Properties predicted by machine learning for materials that may not exist.

Calculations on Ca6Cu23 [Fm-3m, cubic] with ML-r2SCAN yield a Drude plasma energy ħΩ_p of 4.22 eV.
Calculations on Sr5Mg8Cu12Rh8W12 [I4/m, tetragonal] with ML-r2SCAN yield a Drude plasma energy ħΩ_p of 2.10 eV.
Calculations on Zn8Sn3Sb9W4 [I-4m2, tetragonal] with ML-r2SCAN yield a Drude plasma energy ħΩ_p of 1.74 eV.
With ML-r2SCAN, we obtain for ZrPd2Zn3 [P6/mmm, hexagonal] a Drude plasma energy ħΩ_p of 4.91 eV.
With ML-r2SCAN, we obtain for La2CrTi3As4 [P-4m2, tetragonal] a Drude plasma energy ħΩ_p of 2.27 eV.
Calculations on RuGa [Pm-3m, cubic] with ML-r2SCAN yield a Drude plasma energy ħΩ_p of 7.76 eV.
With ML-r2SCAN, we obtain for YRh2NiGa4 [P-6, hexagonal] a Drude plasma energy ħΩ_p of 4.38 eV.
With ML-r2SCAN, we obtain for Nb6O [C2/m, monoclinic] a Drude plasma energy ħΩ_p of 4.08 eV.
Calculations on ZrTiN [Cmmm, orthorhombic] with ML-r2SCAN yield a Drude plasma energy ħΩ_p of 3.78 eV.
With ML-r2SCAN, we obtain for PrSmBe2Ag2Pd8 [Pnma, orthorhombic] a Drude plasma energy ħΩ_p of 3.39 eV.
With ML-r2SCAN, we obtain for Ti4Fe2Cu3Ge7Mo2 [P4/mmm] a Drude plasma energy ħΩ_p of 2.17 eV.
Calculations on SrCaMg2 [Pmc21, orthorhombic] with ML-r2SCAN yield a Drude plasma energy ħΩ_p of 3.65 eV.
With ML-r2SCAN, we obtain for CuAu2 [I4/mmm, tetragonal] a Drude plasma energy ħΩ_p of 8.43 eV.
Calculations on Ba5Ni4Cu [P4/mmm] with ML-r2SCAN yield a Drude plasma energy ħΩ_p of 2.57 eV.
With ML-r2SCAN, we obtain for Cu3AuAl2 [I41/amd, tetragonal] a Drude plasma energy ħΩ_p of 6.74 eV.
With ML-r2SCAN, we obtain for Y3Ag3SbS8 [R-3m, rhombohedral] a Drude plasma energy ħΩ_p of 1.68 eV.